Estimates, from a fitted model

For each compound: ML-estimated average volume per atom [Å³]; ML-estimated shear modulus [GPa]; ML-estimated highest phonon frequency [cm^-1]; ML-estimated heat of formation [eV atom⁻¹]; ML-estimated room-temperature thermal conductivity [W m⁻¹ K⁻¹]
EuSiZn3N4 is 12.24 75 827 -0.81 4.7
NaTl3Cr2Br9Cl is 29.9 8.0 278 -1.10 0.36
Cu<sub>2</sub>AlY<sub>2</sub> is 20.3 26.6 257 -0.37 16
O2RbSb is 21.0 13.4 640 -1.65 1.6
IrHg<sub>2</sub> (P4/mmm) is 20.8 34.5 176 0.07 26
Sc<sub>4</sub>Ir<sub>6.3</sub>Rh<sub>0.7</sub>Ge<sub>6</sub> is 15.60 96 312 -0.90 5.5
BaLaBCuS<sub>5</sub> is 21.5 29.8 798 -1.56 1.0
YH2Se2Cl is 21.1 12.4 1991 -1.19 1.7
PtH6C2SNCl is 11.82 8.1 3238 -0.23 1.4
CaLiC<sub>3</sub>S<sub>3</sub>N<sub>3</sub> (P2<sub>1</sub>/c) is 17.97 11.9 1978 -0.42 2.2
Ce<sub>4</sub>Si<sub>2</sub>Se<sub>3</sub>O<sub>7</sub> is 16.81 49.1 748 -3.20 2.7
TiTl<sub>2</sub>Ge<sub>3</sub>H<sub>2</sub>O<sub>10</sub> is 13.70 26.8 1690 -1.79 1.2
RhScC<sub>11</sub>NO<sub>11</sub> is 16.57 11.5 2189 -0.91 4.1
Ti<sub>8</sub>La<sub>10</sub>O<sub>3</sub> is 24.3 27.5 338 -0.83 3.9
InTbRb<sub>2</sub>Si<sub>4</sub>O<sub>12</sub> is 14.94 40.7 1077 -2.99 1.8
SrAs<sub>4</sub>O<sub>11</sub> is 12.88 38.1 981 -1.77 2.7
MgSrH16Br4O8 is 12.39 11.2 3091 -1.31 1.2
EuBAu4 is 18.14 28.8 377 -0.35 16
Cu<sub>2</sub>BaSi<sub>2</sub> (I4/mmm) is 19.17 46.5 328 -0.33 35
LaSb5O14 is 12.77 57 876 -1.90 3.8
PrCs<sub>2</sub>N<sub>5</sub>O<sub>15</sub> is 15.34 8.6 1498 -1.00 1.0
Ag3TeClO4 is 15.90 12.4 655 -0.70 1.0
HoFe11Ru (I4/mmm) is 13.35 77 336 -0.03 14
YbSeBr (P4/nmm) is 28.3 16.1 202 -2.00 1.6